Estimates for ideal, clean interfaces

tetragonal Mn₂Au(110) on hexagonal PdTe(10-10) by ML-r2SCAN+rVV10 -> ideal work of separation 1.55 J/m^2
cubic Bi₁₂SiO₂₀(110) on cubic KMgF₃(110) by ML-r2SCAN+rVV10 -> ideal work of separation 0.49 J/m^2
trigonal Ta₂N(0001) on cubic Co₂FeAl(111) by ML-r2SCAN+rVV10 -> ideal work of separation 5.51 J/m^2
cubic ZrW₂(110) on tetragonal CuAlSe₂(110) by ML-r2SCAN+rVV10 (remark: this method failed a lab check: work of separation) -> ideal work of separation 2.93 J/m^2
P4/mmm BaNb4O6(001) on P6/mmm AlB2(10-12) by ML-r2SCAN+rVV10 -> ideal work of separation 2.11 J/m^2
cubic Cu(110) on tetragonal Ba₂Nb₅O₉(001) by ML-r2SCAN+rVV10 -> ideal work of separation 1.47 J/m^2
hexagonal AuSn(0001) on TiSi₂(010) (Fddd) by ML-r2SCAN+rVV10 -> ideal work of separation 2.34 J/m^2
R-3 ZnSnF6(01-12) on P-43m Cu3VSe4(110) by ML-r2SCAN+rVV10 -> ideal work of separation 0.45 J/m^2
cubic Ta₃Al₂C(110) on cubic Pd(110) by ML-r2SCAN+rVV10 -> ideal work of separation 5.34 J/m^2
tetragonal SrMoO₄(001) on cubic PbTiO₃(100) by ML-r2SCAN+rVV10 -> ideal work of separation 1.3 J/m^2
cubic Na₂Te(111) on rhombohedral MgAl₂Se₄(0001) by ML-r2SCAN+rVV10 -> ideal work of separation 0.18 J/m^2
cubic TbAs(100) on cubic GeTe(110) by ML-r2SCAN+rVV10 (remark: this method failed a lab check: work of separation) -> ideal work of separation 0.7 J/m^2
cubic FeRh(111) on hexagonal SrCuAs(0001) by ML-r2SCAN+rVV10 (remark: this method failed a lab check: work of separation) -> ideal work of separation 2.11 J/m^2
orthorhombic Cs₂Se₃(110) on cubic Ge(100) by ML-r2SCAN+rVV10 -> ideal work of separation 0.69 J/m^2
F-43m BN(100) on Pnma LaBO3(101) by ML-r2SCAN+rVV10 -> ideal work of separation 2.7 J/m^2
Cmcm CaSO4(100) on F-43m HoNiSb(110) by ML-r2SCAN+rVV10 -> ideal work of separation 0.93 J/m^2
tetragonal YSi₂(001) on cubic InSb(110) by ML-r2SCAN+rVV10 (remark: this method failed a lab check: work of separation) -> ideal work of separation 0.78 J/m^2
P4/mbm Nb3B2(100) on I41/amd YSi2(103) by ML-r2SCAN+rVV10 -> ideal work of separation 3.33 J/m^2
Pnma Cr3C2(001) on Cmcm CaAg(001) by ML-r2SCAN+rVV10 -> ideal work of separation 2.27 J/m^2
cubic K₂S(110) on cubic AlP(100) by ML-r2SCAN+rVV10 -> ideal work of separation 1.03 J/m^2
cubic Co₂FeAl(111) on monoclinic V₂O₅(001) by ML-r2SCAN+rVV10 (remark: this method failed a lab check: work of separation) -> ideal work of separation 2.28 J/m^2
Sn(100) on MgTiO3(0001) (ilmenite structure) by ML-r2SCAN+rVV10 (remark: this method failed a lab check: a work of adhesion's change between two substrates) -> ideal work of separation 0.56 J/m^2
Pnma Ru2Si(010) on Pm-3m MgPd(100) by ML-r2SCAN+rVV10 -> ideal work of separation 3.2 J/m^2
cubic ScAl₃(100) on cubic ThO₂(111) by ML-r2SCAN+rVV10 (remark: this method failed a lab check: work of separation) -> ideal work of separation 1.15 J/m^2